| Compound | Symmetry | System | Theory | Remark | Result |
|---|---|---|---|---|---|
| a-Ga28Si4Se68 (at.%) | - | - | ML-r2SCAN+D3 | a learned potential made the glass | ΔE_form -0.43 eV atom⁻¹ |
| crystalline Ta3HfN4/amorphous HfO2 stack | - | - | ML-r2SCAN | a learned potential made the glass | work per unit area to separate the interface without relaxation 1.23 J/m² |
| (101)-oriented tetragonal Li4SnGe2MoSe8 surface | I-42m | from the bulk band edges | ML-HSE06 | - | ionization energy 5.11 eV |
| monoclinic C20H30Se | C2 | neutral carbon monovacancy (V_{C}), C-rich | ML-r2SCAN | - | energy of formation 0.05 eV |